All values below are estimates from a machine-learned model of what the named method would give, not calculations or measurements. Some random noise has been added.

When the TiGe2/Si(111) interface with Zn at an interstitial site (remark: an idealized interface) is treated with ML-predicted r2SCAN, the segregation energy (dopant energy at the best interface site minus that inside the semiconductor) is -1.9 eV.
The value we adopt for the ML-predicted r2SCAN relaxed work of separation (impurity left on the energetically preferred surface) of In(101) in contact with VSi-ended A15-type V3Si(001) across an interface containing 6.4 B atoms per square nanometre (remark: not checked against measurements) is 1.59 J/m2.
Note on the Ni(001)/ZrO2(101) (tetragonal zirconia structure) interface after the addition of 0.73 ML of C (remark: not checked against measurements): separation energy per unit area (after relaxation, impurity kept on the side that minimizes the energy) with ML-predicted r2SCAN is about 0.1 J/m2.
Applied to one Zn atom in an interstitial position with one Sc atom in place of a host Si atom as its nearest neighbour in 3C-SiC, ML-predicted HSE06 gives the binding energy (neutral pair relative to its separate neutral parts, positive if bound) as 2.4 eV.
For the O_i defect at the amorphous Al2O3/Si3Ge(001) interface (remark: an idealized interface; a learned potential made the glass), ML-predicted r2SCAN gives the interface segregation energy (referenced to the dopant inside the semiconductor, negative if the best interface site attracts it) as -1.3 eV.
Method: ML-predicted r2SCAN; property: relaxed work of separation; structure: the La(111)/TiN(001) (rock salt structure) stack with 1.12 ML of Cr between the layers (remark: not checked against measurements); value: 2.46 J/m².
ML-predicted HSE06 association energy (energy released on pairing, with all species neutral) for Ge (Fd-3m) containing Pt occupying one Ge site and a single Ag atom replacing Ge as nearest neighbours: 0.1 eV.
The value we adopt for the ML-predicted r2SCAN dopant segregation energy (positive if the dopant prefers the semiconductor interior to every interface site) of vanadium at an interstitial site at the plane of contact between Sc5Si3 and Ge(001) (remark: an idealized interface) is -3.0 eV.
Next is a pair of adjacent defects in HfSiO4 (I41/amd) comprising the Ru_Si substitutional defect and the Br-on-O substitution, where ML-predicted HSE06 puts the binding energy (energy released when two neutral defects form a neutral pair) at 6.1 eV.
Turning to a single Pd interstitial held at a vacancy whose nearest neighbours include two Sn in Si, the ML-predicted HSE06 incremental binding energy (separate cluster and interstitial minus the combined complex, all neutral) amounts to 2.88 eV.
We consider the first-neighbour pair formed by Nb at a site normally held by B and interstitial Cr in cubic BN, for which the ML-predicted HSE06 binding energy (energy released when two neutral defects form a neutral pair) is about 1.4 eV.
Density functional theory with ML-predicted HSE06 puts the complex binding energy (sum of the two neutral formation energies minus that of the neutral pair) for the Se_Ge substitutional defect and substitutional S in adjacent positions in the Ge (Fd-3m) lattice at 2.05 eV.
In the ML-predicted HSE06 description of wurtzite ZnO with the Ti-on-Zn substitution sitting right next to the Cu interstitial (remark: all defects neutral), the binding energy is 0.3 eV.
The table lists the ML-predicted HSE06 sequential binding energy (energy with which the preformed neutral cluster holds one further neutral interstitial) for Ta at an interstitial site attached to a single BiV defect in Ge as 2.5 eV.
For the Mo interstitial paired with Nb at an interstitial site at nearest-neighbour distance in HfO2 (Pca21), the neutral-pair binding energy (positive when the pair is more stable than its separate neutral parts) at the ML-predicted HSE06 level of theory is 1.8 eV.
